- tin(II) bromide [#58]: ML-r²SCAN+rVV10 vibrational free energy at 50 K 13.1 meV atom⁻¹
- tetragonal CuAl₂ (211)/pyrochlore Gd₂Ti₂O₇ (110) interface: ML-r²SCAN+rVV10 smallest cross-interface atomic separation 1.76 angstrom